Machine-learning estimates, not calculations

1. monoclinic HfO2 (No. 14), boron-for-hafnium substitution paired with a scandium-for-hafnium substitution: ML-estimated HSE06 pair binding energy for Fermi level at the host's own trapped hole's level (isolated defects minus complex) 0.79 eV
2. alpha-Al2O3 (No. 167), lithium-for-aluminum substitution paired with a native oxygen interstitial: ML-estimated HSE06 (remark: shallow levels aren't counted) charge-state transition level (−/2−) referenced to the VBM 2.45 eV
3. 4H-SiC, indium-for-silicon substitution paired with a magnesium-for-silicon substitution: surrogate HSE06 (remark: shallow levels aren't counted) charge-state transition level (0/−) referenced to the VBM 0.62 eV